YCu3P2 in C2/m, #12 by ML-DFT (r2SCAN) => shear modulus 54 GPa
HfZr2Bi3Ru3 in Cm, #8 by ML-PBEsol with spin–orbit coupling => phonon-limited resistivity at 300 K 80 μΩ cm
ReB2 (10−10) (rhenium diboride structure) covered by Mo (110) by ML-r²SCAN+rVV10 (remark: this method failed a lab check) => work of separation 5.57 J/m²
SrLaAgS3 in Cmcm, (130) surface, from the bulk band edges by ML-hybrid DFT (HSE06) => ionization energy 5.06 eV